Machine-learning estimates for materials that may not exist (not first-principles results):

formula & symmetry & functional & result \\
\hline
Cu5TeF5 & R-3m & ML-r²SCAN & plasma frequency 1.72 eV \\
Al$_8$Sn$_2$Se$_7$S$_7$ & #166 & ML-HSE & predicted band gap 2.29 eV \\